Estimated by a model fitted to DFT

Pm-3m ZrIr3(110) on Cmc21 Ca3Ti2O7(100) by ML-r2SCAN+rVV10 (remark: this method failed a lab check: work of separation) -> work of separation 1.45 J m⁻²
Hf(0001) on an AlPO4(10−12) (berlinite structure) substrate by ML-r2SCAN+rVV10 (remark: this method failed a lab check: a work of adhesion's change between two substrates) -> work of separation 1.92 J m⁻²